# Machine-learning estimates (not calculations)

We ran ML-r²SCAN+rVV10 with HSE06 band edges on hexagonal Ru7B3(0001)/orthorhombic bismuth sulfide (100) (remark: this method failed a lab check) and found that its n-SBH is 0.12 eV.
When a Mg interstitial in Ti3Mg2O8 [C2/m] (in the growth limit that most favours this defect) is calculated with ML-r²SCAN with HSE06 band edges (remark: further charges may be stable), the midgap formation energy is -2.06 eV.
When glassy WNH (atomic ratio W:N:H = 46:29:25, 2.530 g/cc) is calculated with ML-r²SCAN+rVV10 (remark: a learned potential made the glass), the ΔE_f is 0.05 eV per atom.
When Ga2VNbBa8O16 [R-3c] is calculated with ML-HSE06+D3, the formation energy is -2.77 eV per atom.
When orthorhombic scandium digermanide (010)/cubic hafnium oxide (111) is calculated with ML-r²SCAN+rVV10 with HSE06 band edges (remark: this method failed a lab check), the n-SBH is 0.98 eV.
We ran ML-r2SCAN meta-GGA on amorphous SiO2/HfO2 with an oxide layer of 75% Nb and 25% Na (remark: a learned potential made the glass; this method failed a lab check; the HfO2 is largely crystalline) and found that its threshold voltage shift is -0.650 V.
When β-AlGaO3/β-Al0.75In0.25GaO3 on β-In0.25Ga1.75O3(−201) is calculated with an ML model of a dielectric-dependent hybrid + spin-orbit coupling (remark: this method failed a lab check), the valence band offset (β-AlGaO3 relative to β-Al0.75In0.25GaO3) is -0.16 eV.
We ran ML-r²SCAN+rVV10 with HSE06 band edges on a ruthenium(11-20) contact to monolayer tungsten disulfide (remark: this method failed a lab check) and found that its n-SBH is 0.93 eV.
We ran ML-r²SCAN+rVV10 on Sb9H14Cl3HgN [Ama2] and found that its hole effective mass m_p* is 0.68 m_e.
We ran ML-r²SCAN with HSE06 band edges on the Ga interstitial in SnHfSi2O7 [C2] (in the growth limit that most favours this defect) (remark: further charges may be stable) and found that its midgap formation energy is 2.94 eV.
When ScAl14CrNi4Ru [Pm] is calculated with ML-r2SCAN meta-GGA, the plasma frequency ω_p is 2.64 eV.
When the Pd–Al exchange defect in Pd2Al [Immm] (charge: 0) is calculated with ML-r2SCAN meta-GGA, the antisite pair formation energy (nearby sites) is 1.67 eV.
We ran ML-r2SCAN meta-GGA on VLi3Ba2S6 [C2/c] (remark: without LO-TO splitting) and found that its maximum zone-center phonon frequency (no LO-TO splitting) is 481 1/cm.
When the AgInS2Se6 bilayer is calculated with ML-r²SCAN+rVV10 (remark: this method failed a lab check), the ideal work of separation is 0.290 J/m^2.
When gallium nitride (0001) contacted by AuSn is calculated with ML-r²SCAN with HSE06 band edges (remark: this method failed a lab check), the n-SBH is 0.96 eV.
We ran ML-r²SCAN+rVV10 on the Ni2SbTe2 bilayer (remark: this method failed a lab check) and found that its ideal work of separation is 0.423 J/m^2.